| crystal | symmetry | case | method | remark | charge-state +1 formation energy (E_F at the VB maximum) [eV] |
|---|---|---|---|---|---|
| Li4PaZn28Hg7Se39 | I-4m2 | selenium vacancy, in the growth that favours it most | ML-r2SCAN with HSE06 band edges | further charges may be stable | 1.6 |
| CaSO4 | Cmcm | Er on Ca's site, in the growth that favours it most | ML-r2SCAN with HSE06 band edges | further charges may be stable | -3.2 |
| alpha-SrAl2O4 | - | interstitial hydrogen atom, in the growth that favours it most | ML-r2SCAN with HSE06 band edges | further charges may be stable | -1.9 |
| CaMg2N2 | P-3m1 | cobalt substituting for magnesium, in the growth that favours it most | ML-r2SCAN with HSE06 band edges | further charges may be stable | 0.0 |
| Ag2MgSnTe2Se2 | C2 | Sn vacancy, in the growth that favours it most | ML-r2SCAN+rVV10 with HSE06 band edges | further charges may be stable | 2.0 |
| ordered Mg0.25Zn0.75Se | I-42m | iridium substituting for magnesium, in the growth that favours it most | ML-r2SCAN with HSE06 band edges | further charges may be stable | 0.6 |
| Ag2ZnSiS4 | I-4 | sulfur vacancy, in the growth that favours it most | ML-r2SCAN with HSE06 band edges | further charges may be stable | 1.5 |
| CsErMgTe3 | Cmcm | tellurium vacancy, in the growth that favours it most | ML-r2SCAN with HSE06 band edges | further charges may be stable | 0.5 |
| InAl3P4 | P-43m | Mg on In's site, in the growth that favours it most | ML-r2SCAN with HSE06 band edges | further charges may be stable | 2.0 |
| ordered Hg0.125Cd0.875Te | F-43m | gold substituting for tellurium, in the growth that favours it most | ML-r2SCAN+rVV10 with HSE06 band edges | further charges may be stable | 1.2 |
| Li4GeO4 | Cmcm | interstitial gallium atom, in the growth that favours it most | ML-r2SCAN with HSE06 band edges | further charges may be stable | 1.1 |
| SnGeO4 | Cmmm | Sn vacancy, in the growth that favours it most | ML-r2SCAN with HSE06 band edges | further charges may be stable | 6.7 |
| Na2ThUN4 | P2/m | tantalum substituting for uranium, in the growth that favours it most | ML-r2SCAN with HSE06 band edges | further charges may be stable | 1.1 |
| ZnCO3 | R-3c | silver substituting for zinc, in the growth that favours it most | ML-r2SCAN with HSE06 band edges | further charges may be stable | 0.1 |
| orthorhombic Ca2Ge | - | lanthanum substituting for calcium, in the growth that favours it most | ML-r2SCAN with HSE06 band edges | further charges may be stable | -0.3 |
| SnO2 | Pnma | bromine substituting for oxygen, in the growth that favours it most | ML-r2SCAN+rVV10 with HSE06 band edges | further charges may be stable | -0.5 |
| ordered Mg0.25Hg0.25Zn0.5S | I-42m | antisite zinc on the magnesium sublattice, in the growth that favours it most | ML-r2SCAN+rVV10 with HSE06 band edges | further charges may be stable | 0.0 |
| Rb4Be3Cd3Hg6Te16 | I-42m | lanthanum substituting for mercury, in the growth that favours it most | ML-r2SCAN+rVV10 with HSE06 band edges | further charges may be stable | 0.9 |
| InPS4 | P-42c | sulfur self-interstitial, in the growth that favours it most | ML-r2SCAN+rVV10 with HSE06 band edges | further charges may be stable | 0.3 |
| BaSc2O(BO3)2 | R32 | interstitial H, in the growth that favours it most | ML-r2SCAN with HSE06 band edges | further charges may be stable | -1.9 |
| CsAsF6 | R-3m | fluorine vacancy, in the growth that favours it most | ML-r2SCAN with HSE06 band edges | further charges may be stable | -3.0 |
| Sb2Se3 | Pnma | interstitial hydrogen atom, in the growth that favours it most | ML-r2SCAN+rVV10 with HSE06 band edges | further charges may be stable | 0.3 |
| MoSe2 | P63/mmc | Nb on Mo's site, in the growth that favours it most | ML-r2SCAN+rVV10 with HSE06 band edges | further charges may be stable | 0.7 |